## InP–In$_{0.1875}$Ga$_{0.8125}$As$_{0.5625}$Sb$_{0.4375}$ heterointerface, coherently strained to (110)-oriented GaAs$_{0.3125}$Sb$_{0.6875}$
ML-HSE06 with spin–orbit coupling results
remark: this method failed a lab check
conduction band offset ΔE$_c$ (positive if lower in the first layer): 0.04 eV

## Al$_{0.8125}$In$_{0.1875}$As–Hg$_{0.3125}$Zn$_{0.625}$Mg$_{0.0625}$S heterointerface, coherently strained to (110)-oriented MgS
ML-HSE06 with spin–orbit coupling results
remark: this method failed a lab check
conduction band offset ΔE$_c$ (positive if lower in the first layer): -0.64 eV

## Ga$_{0.9375}$Al$_{0.0625}$N–ZnO heterointerface, coherently strained to (0001)-oriented GaN
ML-HSE06 with spin–orbit coupling results
remark: this method failed a lab check
conduction band offset ΔE$_c$ (positive if lower in the first layer): -0.46 eV

## Ga$_{0.6875}$In$_{0.3125}$As–ZnTe$_{0.6875}$S$_{0.3125}$ heterointerface, coherently strained to (001)-oriented AlAs$_{0.75}$Sb$_{0.25}$
ML-HSE06 with spin–orbit coupling results
remark: this method failed a lab check
conduction band offset ΔE$_c$ (positive if lower in the first layer): 0.83 eV

## InP–Ga$_{0.5625}$In$_{0.4375}$As heterointerface, coherently strained to (001)-oriented GaAs
ML-HSE06 with spin–orbit coupling results
remark: this method failed a lab check
conduction band offset ΔE$_c$ (positive if lower in the first layer): -0.19 eV

## GaSb$_{0.875}$As$_{0.125}$–InP heterointerface, coherently strained to (110)-oriented InP
ML-HSE06 with spin–orbit coupling results
remark: this method failed a lab check
conduction band offset ΔE$_c$ (positive if lower in the first layer): -0.37 eV

## In0.25Al0.4375Ga0.3125N/Mg0.375Cd0.125Zn0.5O on GaN(0001)
ML-HSE06 with spin–orbit coupling results
remark: this method failed a lab check
conduction band offset ΔE$_c$ (positive if lower in the first layer): 0.00 eV

## InAs–In$_{0.125}$Ga$_{0.875}$As$_{0.8125}$P$_{0.1875}$ heterointerface, coherently strained to (110)-oriented GaAs
ML-HSE06 with spin–orbit coupling results
remark: this method failed a lab check
conduction band offset ΔE$_c$ (positive if lower in the first layer): 0.54 eV